Surrogate-model predictions for materials that may not exist.

GaN covered by a-In<sub>0.6</sub>Ti<sub>0.4</sub>O<sub>1.46</sub>N<sub>0.16</sub> was studied in ML-r²SCAN with hybrid band edges (remark: a learned potential made the glass; this method failed a lab check), where its conduction-edge offset (barrier for electrons) equals -0.35 eV.

In<sub>2</sub>AsP covered by a-ZrO<sub>2</sub> was studied in ML-r²SCAN with hybrid band edges (remark: a learned potential made the glass; this method failed a lab check), where its conduction-edge offset (barrier for electrons) equals 2.44 eV.

Within ML-r²SCAN with hybrid band edges, amorphous B0.7Ga0.3O1.29N0.14 on 4H-SiC (remark: a learned potential made the glass; this method failed a lab check) is found to have a conduction-edge offset (barrier for electrons) of 1.53 eV.

Within ML-r²SCAN with hybrid band edges, GaN covered by a-Al<sub>0.5</sub>Zr<sub>0.5</sub>O<sub>1.07</sub>N<sub>0.46</sub> (remark: a learned potential made the glass; this method failed a lab check) is found to have a conduction-edge offset (barrier for electrons) of 1.17 eV.

monolayer WSe<sub>2</sub> covered by a-Be<sub>0.5</sub>Zr<sub>0.5</sub>O<sub>1.09</sub>N<sub>0.27</sub> was studied in ML-r²SCAN with hybrid band edges (remark: a learned potential made the glass; this method failed a lab check), where its conduction-edge offset (barrier for electrons) equals 1.45 eV.

Within ML-r²SCAN with hybrid band edges, amorphous Ta2O5 on Si3Ge (remark: a learned potential made the glass; this method failed a lab check) is found to have a conduction-edge offset (barrier for electrons) of 0.79 eV.

monolayer WS<sub>2</sub> covered by a-Sc<sub>0.5</sub>Ga<sub>0.5</sub>O<sub>0.91</sub>N<sub>0.39</sub> was studied in ML-r²SCAN with hybrid band edges (remark: a learned potential made the glass; this method failed a lab check), where its conduction-edge offset (barrier for electrons) equals 1.30 eV.

amorphous Si0.6Ga0.4O1.8 on monolayer WSe2 was studied in ML-r²SCAN with hybrid band edges (remark: a learned potential made the glass; this method failed a lab check), where its conduction-edge offset (barrier for electrons) equals 0.69 eV.

GaN covered by a-P<sub>0.9</sub>Y<sub>0.1</sub>S<sub>2.4</sub> was studied in ML-r²SCAN with hybrid band edges (remark: a learned potential made the glass; this method failed a lab check), where its conduction-edge offset (barrier for electrons) equals 2.33 eV.

amorphous Al0.9Y0.1O1.5 on monolayer WS2 was studied in ML-r²SCAN with hybrid band edges (remark: a learned potential made the glass; this method failed a lab check), where its conduction-edge offset (barrier for electrons) equals 1.96 eV.

Within ML-r²SCAN with hybrid band edges, monolayer WS<sub>2</sub> covered by a-Sr<sub>0.6</sub>Zr<sub>0.4</sub>O<sub>1.02</sub>N<sub>0.25</sub> (remark: a learned potential made the glass; this method failed a lab check) is found to have a conduction-edge offset (barrier for electrons) of 2.67 eV.

Within ML-r²SCAN with hybrid band edges, InGaSb<sub>2</sub> covered by a-Y<sub>0.9</sub>Ti<sub>0.1</sub>O<sub>1.55</sub> (remark: a learned potential made the glass; this method failed a lab check) is found to have a conduction-edge offset (barrier for electrons) of 2.76 eV.

GaN covered by a-Ac<sub>0.6</sub>Zr<sub>0.4</sub>O<sub>1.7</sub> was studied in ML-r²SCAN with hybrid band edges (remark: a learned potential made the glass; this method failed a lab check), where its conduction-edge offset (barrier for electrons) equals 1.63 eV.

Within ML-r²SCAN with hybrid band edges, 4H-SiC covered by a-Lu<sub>0.6</sub>Hf<sub>0.4</sub>O<sub>1.24</sub>N<sub>0.31</sub> (remark: a learned potential made the glass; this method failed a lab check) is found to have a conduction-edge offset (barrier for electrons) of 0.16 eV.

4H-SiC covered by a-Be<sub>0.9</sub>Sc<sub>0.1</sub>O<sub>1.05</sub> was studied in ML-r²SCAN with hybrid band edges (remark: a learned potential made the glass; this method failed a lab check), where its conduction-edge offset (barrier for electrons) equals 1.92 eV.

Within ML-r²SCAN with hybrid band edges, GaN covered by a-Ge<sub>0.7</sub>Ca<sub>0.3</sub>O<sub>1.7</sub> (remark: a learned potential made the glass; this method failed a lab check) is found to have a conduction-edge offset (barrier for electrons) of 1.19 eV.

Within ML-r²SCAN with hybrid band edges, 4H-SiC covered by a-Hf<sub>0.6</sub>La<sub>0.4</sub>O<sub>1.54</sub>N<sub>0.17</sub> (remark: a learned potential made the glass; this method failed a lab check) is found to have a conduction-edge offset (barrier for electrons) of 0.48 eV.

Within ML-r²SCAN with hybrid band edges, amorphous Sc0.7Mg0.3O0.82N0.35 on 4H-SiC (remark: a learned potential made the glass; this method failed a lab check) is found to have a conduction-edge offset (barrier for electrons) of 0.08 eV.

Within ML-r²SCAN with hybrid band edges, amorphous Sr0.8Tb0.2O1.1 on GaN (remark: a learned potential made the glass; this method failed a lab check; 4f levels left out) is found to have a conduction-edge offset (barrier for electrons) of 1.12 eV.

Within ML-r²SCAN with hybrid band edges, monolayer MoSe<sub>2</sub> covered by a-Ga<sub>2</sub>Zn<sub>2</sub>O<sub>5</sub> (remark: a learned potential made the glass; this method failed a lab check) is found to have a conduction-edge offset (barrier for electrons) of 0.04 eV.

Within ML-r²SCAN with hybrid band edges, monolayer MoSe<sub>2</sub> covered by a-Sc<sub>0.6</sub>Ga<sub>0.4</sub>O<sub>1.5</sub> (remark: a learned potential made the glass; this method failed a lab check) is found to have a conduction-edge offset (barrier for electrons) of 1.59 eV.

InGaAs<sub>2</sub> covered by a-Nb<sub>0.7</sub>Ga<sub>0.3</sub>O<sub>2.2</sub> was studied in ML-r²SCAN with hybrid band edges, after melting in r²SCAN (remark: this method failed a lab check), where its conduction-edge offset (barrier for electrons) equals 1.67 eV.

GaN covered by a-Dy<sub>0.9</sub>Si<sub>0.1</sub>O<sub>1.55</sub> was studied in ML-r²SCAN with hybrid band edges (remark: a learned potential made the glass; this method failed a lab check; 4f levels left out), where its conduction-edge offset (barrier for electrons) equals 1.62 eV.

Within ML-r²SCAN with hybrid band edges, GaN covered by a-Ba<sub>2</sub>Nb<sub>2</sub>O<sub>7</sub> (remark: a learned potential made the glass; this method failed a lab check) is found to have a conduction-edge offset (barrier for electrons) of 1.63 eV.

GaN covered by a-P<sub>0.5</sub>Sn<sub>0.5</sub>O<sub>1.37</sub>N<sub>0.59</sub> was studied in ML-r²SCAN with hybrid band edges (remark: a learned potential made the glass; this method failed a lab check), where its conduction-edge offset (barrier for electrons) equals 1.51 eV.

Within ML-r²SCAN with hybrid band edges, GaN covered by a-Tb<sub>2</sub>O<sub>3</sub> (remark: a learned potential made the glass; this method failed a lab check; 4f levels left out) is found to have a conduction-edge offset (barrier for electrons) of 1.19 eV.

monolayer WSe<sub>2</sub> covered by a-La<sub>0.6</sub>Mg<sub>0.4</sub>O<sub>1.3</sub> was studied in ML-r²SCAN with hybrid band edges (remark: a learned potential made the glass; this method failed a lab check), where its conduction-edge offset (barrier for electrons) equals 2.95 eV.

Within ML-r²SCAN with hybrid band edges, GaP covered by a-La<sub>0.9</sub>Ba<sub>0.1</sub>O<sub>1.45</sub> (remark: a learned potential made the glass; this method failed a lab check) is found to have a conduction-edge offset (barrier for electrons) of 1.18 eV.

Within ML-r²SCAN with hybrid band edges, 4H-SiC covered by a-Zn<sub>0.9</sub>Hf<sub>0.1</sub>O<sub>1.1</sub> (remark: a learned potential made the glass; this method failed a lab check) is found to have a conduction-edge offset (barrier for electrons) of -1.62 eV.

amorphous Tm1O1.09N0.27 on monolayer WSe2 was studied in ML-r²SCAN with hybrid band edges (remark: a learned potential made the glass; this method failed a lab check; 4f levels left out), where its conduction-edge offset (barrier for electrons) equals 2.35 eV.

Ge<sub>7</sub>Sn covered by a-HfSiO<sub>4</sub> was studied in ML-r²SCAN with hybrid band edges (remark: a learned potential made the glass; this method failed a lab check), where its conduction-edge offset (barrier for electrons) equals 3.77 eV.

monolayer MoTe<sub>2</sub> covered by a-Si<sub>0.6</sub>Ca<sub>0.4</sub>O<sub>1.6</sub> was studied in ML-r²SCAN with hybrid band edges (remark: a learned potential made the glass; this method failed a lab check), where its conduction-edge offset (barrier for electrons) equals 2.50 eV.